## W(110)/corundum-type In2O3(0001)
ML-r²SCAN+rVV10 with HSE06 band edges results
Schottky barrier to the conduction band: -0.72 eV

## Tl9BiSe6 (P-6m2)
ML-r²SCAN+rVV10 results
shear modulus: 11.3 GPa

## Zn2VO4 (P312)
ML-r²SCAN+U and HSE06 results
low-frequency dielectric constant: 27.9

## MgV3O7 (Pnma)
ML-r²SCAN+U results
effective mass of electrons: 13.5 m_0

## amorphous La81Sc16Y3 oxynitride with 6% N
ML-HSE06 hybrid DFT results
remark: a learned potential made the glass
predicted band gap Eg including band-tail states: 3.87 eV

## Cs2Cr2O7 (C2)
ML-r2SCAN meta-GGA results
bulk modulus B0: 16.9 GPa

## Pm-3m FeCo(110) on P4/nmm CaHI(001), fit 2
ML-r²SCAN+rVV10 with HSE06 band edges results
remark: this method failed a lab check
Schottky barrier to the conduction band: 1.06 eV

## tetragonal PtInSi (P4/nmm), (001)-oriented surface
ML-DFT (PBEsol) results
workfunction: 4.15 eV

## film of Fm-3m Li2Te(110) on I41/amd LuPO4(100)
ML-r²SCAN+rVV10 results
remark: this method failed a lab check
ideal work of separation: 0.87 J m-2

## orthorhombic NdAuRu (Cmcm), (150)-oriented surface
ML-r2SCAN meta-GGA results
energy of adsorption of CO (r²SCAN meta-GGA): -2.52 eV

## AgBi2SbTe4 (P2/m)
ML-r2SCAN meta-GGA results
shear modulus: 17.1 GPa

## trigonal SrBi6O (P-3m1)
ML-r2SCAN meta-GGA results
bulk modulus B0: 26.0 GPa

## cubic Pd6Cd2H (Fm-3m)
ML-r2SCAN meta-GGA results
Drude plasma energy ħΩ_p: 4.86 eV

## Yb3Ge5/ZnS(001) Schottky contact
ML-r2SCAN meta-GGA results
interfacial energy σ: -0.46 J m-2

## orthorhombic Rb2SiAs2 (Ibam)
ML-r2SCAN meta-GGA results
κL (avg., isotopically pure, 300 K, r2SCAN-BTE): 1.38 W m-1 K-1

## tetragonal Ag3Al3Sb2Te2Br2 (P-4m2)
ML-r²SCAN+rVV10 results
shear modulus: 13.8 GPa

## Al3MoO6(BO3) (P63), at 300 K
ML-r2SCAN meta-GGA results
isotopically pure lattice thermal conductivity: 7.4 W m-1 K-1

## Rb2SiBr6 (Fm-3m)
ML-r²SCAN+rVV10 and HSE06 results
low-frequency dielectric constant: 5.90

## TiGe2/3C-SiC(110) Schottky contact
ML-r²SCAN with HSE06 band edges results
remark: this method failed a lab check
Schottky barrier to the conduction band: 0.45 eV

## melt-quenched amorphous Zn0.52Sn0.45Ga0.03O1.47
ML-r²SCAN+rVV10 results
remark: a learned potential made the glass
formation energy relative to the pure elements: -1.68 eV per atom

## orthorhombic InAlN2 (Pmc21), Be dopant on an Al site
an ML model of the study of a defect (r²SCAN, against HSE06's band edges, with one trapped carrier's self-interaction removed) results
remark: further charges may be stable
defect formation energy (DFE) with EF at the center of the band gap, under defect-favoring growth conditions: 1.86 eV

## a-HfO2 covered by crystalline Ag3Ti
ML-r2SCAN meta-GGA results
remark: a learned potential made the glass
unrelaxed W_sep: 2.25 J m-2

## a-HfO2 covered by CaZr
ML-r2SCAN meta-GGA results
remark: a learned potential made the glass
unrelaxed W_sep: 3.03 J m-2

## I-42d AgAlTe2(110)/Pmn21 AgCd2GaS4(010)
ML-r²SCAN+rVV10 with HSE06 band edges results
barrier height for holes going from AgAlTe2 to AgCd2GaS4: 0.93 eV